Task: estimate the ML-DFT (r2SCAN) result for Gd3MnO7 in Cmcm, no. 63.
Answer: absolute DOS spin polarization at EF 100.0 %